# Properties predicted by machine learning for real and hypothetical materials (not first-principles results)

Within ML-r2SCAN+rVV10, LaAsS4 (I41/acd) (at 300 K) is found to have a lattice thermal conductivity in 100 nm grains of 1.21 W/(m K).
Within ML-r²SCAN, orthorhombic Mo3Re3Co7Ca2P10 (Pmc21, orthorhombic) is found to have a vibrational free energy (50 K) of 47.8 meV/atom.
monoclinic Sb2S3 (C2/m, monoclinic) was studied in ML-r2SCAN+rVV10, where its elastic constant (C11) equals 30 GPa.
Ag2F (10-10) (P-3m1) covered by AlGaN2 (010) (Pmc21) [wurtzite (10-10)] was studied in ML-r2SCAN+rVV10, where its shortest distance across equals 1.90 Å.
Within ML-r²SCAN, ScMgPdGa (F-43m) is found to have an elastic constant (C44) of 62.2 GPa.
Within ML-r2SCAN+rVV10, SrSe (100) (Fm-3m) covered by B (01-12) (R-3m) is found to have an interface dipole of 2.18 eV.
rhombohedral Ag3Ce3Cs2FrS9 (R-3, rhombohedral) was studied in ML-r2SCAN+rVV10 shifted to the HSE06 gap, where its predicted onset above band gap equals 0.180 eV.
the interface between RuAl (110) and V-terminated A15-type V3Si (001) was studied in ML-r2SCAN+rVV10 (remark: this method failed a lab check), where its contact angle equals 47 degrees.